# A fitted model's guesses (not first-principles results)

We ran ML-DFT (r2SCAN) on Ta₃NbCd₈Bi₄O₂₄ (space group P2₁2₁2₁) and found that its maximum squared thickness-shear coupling factor is 1 %.
When Mg2ZnSe2S (space group Cmc21) is calculated with ML-r2SCAN+rVV10 and r2SCAN, the maximum squared thickness-shear coupling factor is 4 %.
When Gd₃AlO₆ (space group Cmc2₁) is calculated with ML-r2SCAN and HSE06, the maximum squared thickness-shear coupling factor is 1 %.
When Fr₃Zn₆In₃PSe₁₃ (space group P-6m2) is calculated with ML-DFT (r2SCAN), the maximum squared thickness-shear coupling factor is 1 %.